Estimated by a model fitted to DFT

Crystal; Symmetry; System; Theory; Pair binding energy at total charge +2 [eV]
theta-Al2O3; C2/m; Fe_Al-V_Al pair; estimated HSE06; -0.27